Estimates, from a fitted model

Columns: ML-estimated thermal conductivity [W/(m K)]; ML-estimated melting point [K]
FeIO | 4.35 1100
Cu3NbS3.69Se0.31 | 3.16 1400
CsK5Te3 | 1.29 1100
KCaSb | 2.26 1300
TbCdCu4 | 34.9 1200
GaOCl | 6.4 1000
Re3N7 | 39.9 1500
LiNiSb0.5P0.5 | 21.4 1200